Output of a DFT surrogate for real and hypothetical materials (not first-principles results).

[ML-r2SCAN+rVV10] bilayer As2SO6 (remark: this method failed a lab check): W_sep = 0.315 J m-2
[ML-r2SCAN+rVV10] two-layer CrPSe₄ (remark: this method failed a lab check): W_sep = 0.266 J m-2